Estimates for ideal, clean interfaces

MgO2H2(0001) on ZrS2(0001)
functional: surrogate r2SCAN+rVV10
ideal work of separation: 0.3 J m-2

RuB2(110) on Zr5Te4(100)
functional: surrogate r2SCAN+rVV10
ideal work of separation: 1.59 J m-2

PaAs2(001) on LaCuO2(01-12)
functional: surrogate r2SCAN+rVV10
remark: this method failed a lab check: work of separation
ideal work of separation: 1.53 J m-2

P42/nmc ZrO2(100) on F-43m AlSb(110)
functional: surrogate r2SCAN+rVV10
ideal work of separation: 1.23 J m-2

hexagonal CdSe(10-10) on Li3P(0001)
functional: surrogate r2SCAN+rVV10
ideal work of separation: 0.96 J m-2

LaInO3(001)/CoAl(110) interface
functional: surrogate r2SCAN+rVV10
remark: this method failed a lab check: a work of adhesion's change between two substrates
ideal work of separation: 2.29 J m-2

LaNi2(110) on LiPb(11-20)
functional: surrogate r2SCAN+rVV10
ideal work of separation: 1.62 J m-2

Ta6S(001) on MgBr2(0001)
functional: surrogate r2SCAN+rVV10
remark: this method failed a lab check: work of separation
ideal work of separation: 0.41 J m-2